Machine-learning estimates, not calculations

When FePd(001) [P4/mmm] on a WN(10-10) [P-6m2] substrate is calculated with ML-estimated r²SCAN+rVV10, the work of separation is 3.52 J m-2.

We ran ML-estimated r²SCAN+rVV10 on HfC(100) [Fm-3m] on a VIr3(100) [Pm-3m] substrate and found that its work of separation is 4.04 J m-2.

We ran ML-estimated r²SCAN+rVV10 on Ho(10-10) [P63/mmc] on an IrSi(011) [Pnma] substrate and found that its work of separation is 4.11 J m-2.

We ran ML-estimated r²SCAN+rVV10 on P63mc Ru7B3(0001) on R-3m GeSb2Te4(0001) (remark: this method failed a lab check: work of separation) and found that its work of separation is 2.48 J m-2.

When P63/mmc NiSb(10-10) on P63/mmc Ti3SiC2(0001) is calculated with ML-estimated r²SCAN+rVV10, the work of separation is 3.06 J m-2.

We ran ML-estimated r²SCAN+rVV10 on Fm-3m Cu(100) on P63mc CdSe(10-10) (remark: this method failed a lab check: work of separation) and found that its work of separation is 1.23 J m-2.

When Nb21S8(100) [I4/m] on a PdSi(101) [Pnma] substrate is calculated with ML-estimated r²SCAN+rVV10, the work of separation is 2.94 J m-2.

When W(100) [Pm-3n] on a KBr(110) [Fm-3m] substrate is calculated with ML-estimated r²SCAN+rVV10 (remark: this method failed a lab check: work of separation), the work of separation is 0.63 J m-2.